Neither calculated nor measured, every value below is a machine-learned model's estimate of what the named method would find. Some random noise has been added.

For the zinc interstitial at the interface between YIn3 and Si(110) (remark: an idealized interface), the bulk-to-interface segregation energy expected from estimated DFT (r2SCAN) is -2.7 eV.
In the estimated r2SCAN+rVV10 description of the Cu(001)/TaN-terminated ε-Fe2N-structured Ta2N(-12-11) interface after the addition of 6.9 atoms/nm² of hydrogen (remark: this method has passed no lab check, and failed one on pairs that react), the relaxed work of separation (cost per unit area of detaching the film, with the impurity on the more favourable face) is 2.4 J m-2.
In estimated hybrid DFT (HSE06), the binding energy (positive if they attract) (between neutral defects) associated with the Mg-Mn pair (Mg_{Ge}–Mn_{i}) in diamond-cubic germanium (Fd-3m) is 1.6 eV.
Entry for Ba on Si's site next to Mn on Si's site in zinc-blende SiGe (F-43m, an ordered alloy): estimated hybrid DFT (HSE06) binding energy (positive if they attract) (between neutral defects) = about 1.09 eV.
As for the Te_Si substitutional defect at the interface between a-Ti0.8Si0.2O2 and SiGe(100) (remark: an idealized interface; a learned potential made the glass), the bulk-to-interface segregation energy with estimated DFT (r2SCAN) comes out at -1.0 eV.
Entry for the Al(111)/CrB-structured TaB(101) stack with 2/3 ML of oxygen between the layers (remark: this method has passed no lab check, and failed one on pairs that react): estimated r2SCAN+rVV10 impurity-modified work of separation = about 1.6 J m-2.
At the estimated DFT (r2SCAN) level, the interface segregation energy for a substitutional gallium atom at the interface between NbGe2 and Ge(110) (remark: an idealized interface) is -0.5 eV.
If estimated DFT (r2SCAN) is used for a film of Sb(0001) on TaN-terminated TaN(11-21) (ε-TaN type) with a sheet density of 2.9e14 aluminum atoms per cm² at the interface (remark: not checked against measurements), the resulting relaxed separation work is about 0.63 J m-2.
Checked the estimated hybrid DFT (HSE06) binding energy E_b (neutral pair from neutral constituents, positive = bound) for substitutional zirconium on the germanium site neighboring interstitial sulfur in zincblende Si0.5Ge0.5 (modeled as an ordered alloy) and got about 2.2 eV.
